Estimates from a network trained on simulations for possibly hypothetical materials:

[ML-DFT-r2SCAN] Sr2Cu3O5 [Immm]: estimated bandgap = 0.31 eV
[ML-r²SCAN+rVV10] Ba₂Ca₃Mg₂Na₄PSb₅ [No. 1]: estimated bandgap = 1.25 eV
[ML-DFT-r2SCAN] Al₃PtRu₄Sn₈ [No. 65]: estimated bandgap = 0.00 eV
[ML-DFT-r2SCAN] La12Zn12AsIr3 [Imm2]: estimated bandgap = 0.00 eV